Predictions of a model fitted to DFT (not calculations):

Calculations on Pb13H14O7 (C2/c) with ML-r2SCAN+rVV10 yield a DOS effective mass m*_DOS (holes) of 2.98 m_e.
With ML-r2SCAN, we obtain for Ga6Ir3Ru4Pt3 (P-1) an ε″ (interband, 3 eV) of 15.2.
Calculations on Mg3Ga8As10 (P3m1) with ML-r2SCAN+rVV10 yield an electron DOS mass mde of 0.079 m_e.
With ML-r2SCAN, we obtain for Tb5Cu4Ge6Rh10 (I4/mmm) an ε″ (interband, 1.25 eV) of 30.1.